crystal  symmetry  case  theory  remark  result
Pd2Ge–Cd2SeTe(110) interface  -  -  ML-r2SCAN  -  interfacial energy σ 0.86 J/m²
PbScS3  #148  -  ML-HSE06  -  estimated bandgap 0.82 eV
SrMgNi4F12  P-31m  -  ML-r2SCAN+U and HSE06  -  static dielectric constant κ 5.62
amorphous La32Pt24Hf23Ca21 oxide  -  -  ML-r2SCAN with HSE06's shift  a learned potential made the glass; this method failed a lab check  estimated Tauc bandgap E_g 4.15 eV
Fe7NiPd7Rh  #200  -  ML-r2SCAN  without LO-TO splitting  maximum zone-center phonon frequency (no LO-TO splitting) 262 1/cm
Mg2Hg3ZnO6  C2/m  -  ML-HSE06  -  estimated bandgap 2.60 eV
MoP2W2O14  #2  -  ML-r2SCAN  -  r2SCAN-calculated ε_inf 4.22
BiSb3O6  P21/c  O vacancy, in the growth that favours it most  ML-r2SCAN with HSE06 band edges  further charges may be stable  formation energy with the Fermi level at midgap 0.92 eV
kesterite Cu2ZnGeTe4(001)/tetragonal GeO2(110) junction  -  -  ML-r2SCAN+rVV10 with HSE06 band edges  -  barrier height for holes going from Cu2ZnGeTe4 to GeO2 3.46 eV
a-La0.54Si0.31Sr0.15OxNy (N/(N+O) = 0.2)  -  -  ML-r2SCAN  a learned potential made the glass  estimated E_g (with band tails) 3.05 eV
BaGd2Se6  #71  -  ML-r2SCAN+rVV10  -  estimated bandgap 0.08 eV
a-H18N21O12Si49 (2.185 g/cc)  -  -  ML-r2SCAN+rVV10  a learned potential made the glass  per-atom formation energy -0.78 eV atom⁻¹
Na8GeSb4  #227  -  ML-r2SCAN and r2SCAN+rVV10  -  clamped-ion dielectric permittivity ε(∞) 7.30
TeS2  #164  -  ML-r2SCAN+rVV10  -  hole effective mass 0.47 mₑ
Rh3Se8–3C-SiC(001) interface  -  -  ML-r2SCAN with HSE06 band edges  this method failed a lab check  Φ_Bn 0.13 eV
zincochromite (ZnCr2O4)  -  (100) surface plane  ML-RPBE  -  E_ads(H) from RPBE -0.16 eV